ML-r²SCAN+rVV10 with HSE06 band edges gives a Cl dopant on a S site (Cl_S) in BiGa₂InS₆ in C2/c, #15 (under the most favorable growth conditions for the defect) (remark: further charges may be stable) a defect formation energy at mid-gap of -0.02 eV. ML-r²SCAN with HSE06 band edges gives a Co dopant on a Mg site (Co_Mg) in calcium magnesium dicarbonate in R3̄, #148 (under the most favorable growth conditions for the defect) (remark: further charges may be stable) a defect formation energy at mid-gap of 0.15 eV. ML-r²SCAN with HSE06 band edges predicts that a H dopant on an O site (H_O) in double perovskite DyNbO₆Sr₂ (under the most favorable growth conditions for the defect) (remark: further charges may be stable) has a defect formation energy at mid-gap of -0.10 eV. ML-r²SCAN with HSE06 band edges predicts that Ag at an interstitial site (Agᵢ) in Bi₂Nb₂PdRu in I4̄2d, #122 (under the most favorable growth conditions for the defect) (remark: further charges may be stable) has a defect formation energy at mid-gap of 1.89 eV. ML-r²SCAN+rVV10 with HSE06 band edges gives a Ge dopant on a Np site (Ge_Np) in K₆Li₅Na₄Np₅S₁₂Se₈ in P1̄, #2 (under the most favorable growth conditions for the defect) (remark: further charges may be stable) a defect formation energy at mid-gap of 1.21 eV. ML-r²SCAN+rVV10 with HSE06 band edges predicts that a F dopant on a Se site (F_Se) in CsSe₃Te in P2₁/c, #14 (under the most favorable growth conditions for the defect) (remark: further charges may be stable) has a defect formation energy at mid-gap of 0.85 eV. ML-r²SCAN with HSE06 band edges predicts that a N-on-Ca antisite defect (N_Ca) in CaHf₁₆Mg₃N₂₄ in C2/m, #12 (under the most favorable growth conditions for the defect) (remark: further charges may be stable) has a defect formation energy at mid-gap of 4.95 eV. ML-r²SCAN with HSE06 band edges predicts that Hg on Ag's site in AgHg2AlS4 in I-42m (in the growth that favours it most) (remark: further charges may be stable) has a defect formation energy at mid-gap of -0.31 eV. ML-r²SCAN with HSE06 band edges gives a Re dopant on a W site (Re_W) in BO₆ScW in P3̄1c, #163 (under the most favorable growth conditions for the defect) (remark: further charges may be stable) a defect formation energy at mid-gap of 0.14 eV. ML-r²SCAN with HSE06 band edges predicts that a Cu vacancy (V_Cu) in Bi₄Cu₄S₉ in Pnma, #62 (under the most favorable growth conditions for the defect) (remark: further charges may be stable) has a defect formation energy at mid-gap of 0.16 eV. ML-r²SCAN with HSE06 band edges gives a Ga-on-Nb antisite defect (Ga_Nb) in AsGaNb₂O₈ in F4̄3m, #216 (under the most favorable growth conditions for the defect) (remark: further charges may be stable) a defect formation energy at mid-gap of 0.91 eV. ML-r²SCAN with HSE06 band edges gives an Al dopant on a Zr site (Al_Zr) in t-zirconium oxide (under the most favorable growth conditions for the defect) (remark: further charges may be stable) a defect formation energy at mid-gap of 0.71 eV.